Surrogate-model predictions

{"compound": "GaN", "system": "Pd(i) with charge +1, wurtzite", "method": "estimated r2SCAN", "energy barrier for diffusion (excluding formation) [eV]": 0.63}
{"compound": "ferroelectric orthorhombic HfO2", "system": "O interstitial as a nearest neighbour of substitutional Te on the O site", "method": "ML-HSE06", "remark": "shallow levels aren't counted", "transition level above valence band (-2/-4) [eV]": 5.79}